formula & symmetry & case & functional & remark & result \\
\hline
Hf6ScRhN3 (hafnium scandium rhodium nitride) & Pmmm, orthorhombic & (111) surface plane & ML-r2SCAN meta-GGA & - & surface energy 2.11 J/m2 \\
K2 O7 S2(511) surface & P-1, triclinic & from the bulk band edges & ML-r2SCAN meta-GGA & - & E_vac − E_VBM 7.53 eV \\
Co(IO3)2·4H2O & P21/c, monoclinic & - & ML-r2SCAN meta-GGA & - & electron effective mass 2.55 mₑ \\
AgInMo2O8 (silver indium molybdenum oxide) & C2/c, monoclinic & - & ML-r2SCAN meta-GGA & - & effective mass (holes) 4.5 mₑ \\
Ta-Mn-V-Fe compound Ta3Mn8VFe20 & P3, trigonal & - & ML-r2SCAN meta-GGA & - & predicted electronic band gap 0.00 eV \\
Tl3Nb2Se4 (thallium niobium selenide) & R3m, rhombohedral & (10-17) surface plane & ML-r2SCAN+rVV10 & - & E_vac − EF 3.95 eV \\
Cu2 Nb1 O8 Sr2 Y1 & I4/mcm, tetragonal & - & ML-r2SCAN meta-GGA & - & formation enthalpy -2.62 eV atom⁻¹ \\
Ba3Cu4As4 (barium copper arsenide) & C2/m, monoclinic & (001) surface plane & an ML model of the study of adsorption in HSE06+D4 (starting from r2SCAN's structures) & - & energy change on hydrogen adsorption using the HSE06 hybrid functional with Grimme's D4 dispersion -0.34 eV \\
non-crystalline Te45Si32S23 & - & - & ML-r2SCAN+D3 & a learned potential made the glass & form. energy -0.19 eV atom⁻¹ \\
β-YF3-type YF3(010) with a Pt(001) overlayer & - & - & ML-r2SCAN+rVV10 with HSE06 band edges & - & electron injection barrier 4.78 eV \\
Fe-Co-Ir compound Fe4CoIr5 & Pmmm, orthorhombic & (100) surface plane & ML-RPBE & - & E_ads(N) from RPBE -0.47 eV \\
ZnPtF6(01-12) on top of In4Sn3O12(001) & - & - & ML-r2SCAN+rVV10 with HSE06 band edges & - & VBO (film relative to the substrate) -0.37 eV \\